Output of a DFT surrogate (not first-principles results):

ML-r²SCAN run on F8Zn3 (P21/c) finished: bulk modulus K = 51.6 GPa